crystal, symmetry, case, method, remark, result
AgMg(110) on Li3PO4(010) (lithiophosphate structure), -, -, ML-r²SCAN+rVV10, this method failed a lab check, interface separation energy 0.49 J/m2
Sr5Nb4O15, "P-3m1, No. 164", "neutral Nb vacancy (V_{Nb}), Nb-rich chemical potentials", ML-r2SCAN, -, defect formation energy 12.92 eV
"β-Al1.5Ga0.5O3/β-Al0.5In0.25Ga1.25O3, (010) orientation, at the in-plane lattice constant of β-Al0.75Ga1.25O3", -, -, an ML model of a dielectric-dependent hybrid+SOC, this method failed a lab check, valence band lineup (β-Al1.5Ga0.5O3 measured from β-Al0.5In0.25Ga1.25O3) -0.27 eV
Hf8S, "Pnnm, No. 58", -, ML-r2SCAN, -, bulk modulus K 115 GPa
KCeO(AsO4), "C2/c, No. 15", -, ML-r2SCAN, -, hole eff. mass 3.11 m_e
Zr5Co4Zn, "P4/mmm, No. 123", -, ML-r2SCAN, -, bulk modulus K 127 GPa
CaGa2Sn9Ge3, "Imm2, No. 44", -, ML-r2SCAN, -, E_f -0.05 eV atom⁻¹
Rb2CaTeF8, "Fm-3m, No. 225", -, ML-r2SCAN, -, estimated band gap 4.75 eV
"GaAs/Ge0.875Sn0.125, (001) orientation, at the in-plane lattice constant of GaAs", -, -, ML-HSE06+SOC, this method failed a lab check, valence band lineup (GaAs measured from Ge0.875Sn0.125) -0.83 eV
"Ta(110)/Sr4P2O(001) stack, coincidence cell 2", -, -, ML-r²SCAN+rVV10, this method failed a lab check, work of separation per unit area 1.39 J/m2
ReSn2, I4/mcm, (101) surface, ML-r2SCAN, -, energy of hydrogen adsorption with the regularized-restored SCAN (r²SCAN) functional -0.40 eV
RuAl(110)/ScPO4(100) interface, -, -, ML-r²SCAN+rVV10, this method failed a lab check, interface separation energy 0.77 J/m2
Rb2UCl6, C2/m, -, ML-r²SCAN+U+rVV10, -, estimated band gap 1.80 eV
ClThF6, "C2/m, No. 12", -, ML-r²SCAN+rVV10, -, hole eff. mass 5.1 m_e
BaCaPtO3, "C2/m, No. 12", Pt interstitial (Pt_{i}), ML-HSE06, further charges may be stable, trap level E_t − E_v (0/+1) 1.08 eV
Nb2AlC–InP(001) interface, -, -, ML-r2SCAN, -, interfacial energy 0.13 J/m2
crystalline Nb3Os on amorphous SiO2, -, -, ML-r2SCAN, a learned potential made the glass, work of separation with slabs frozen at the interface geometry 2.30 J/m2
V3Ge–InGaAs2(001) interface, -, -, ML-r2SCAN, -, interfacial energy 0.75 J/m2
amorphous Ag10Te62Se28, -, -, ML-r²SCAN+rVV10, a learned potential made the glass, modulus of elasticity 23.0 GPa
CdAlSiAs3, "Cm, No. 8", -, ML-r²SCAN+rVV10, without LO-TO splitting, maximum zone-center phonon frequency (no LO-TO splitting) 433 cm⁻¹
Cu2AgGa8, "C2/m, No. 12", (51-1) facet, ML-PBEsol, -, vacuum work function 4.35 eV
LiI(100) grown on CaS(100), -, -, ML-r²SCAN+rVV10 with HSE06 band edges, -, valence band lineup (LiI measured from CaS) -0.10 eV
amorphous Zn66Sn19W15 oxide, -, -, ML-r²SCAN+rVV10, a learned potential made the glass, modulus of elasticity 90 GPa
Cs3Sb, "Fm-3m, No. 225", Se dopant on a Sb site (Se_{Sb}), ML-HSE06, further charges may be stable, trap level E_t − E_v (0/+1) 1.32 eV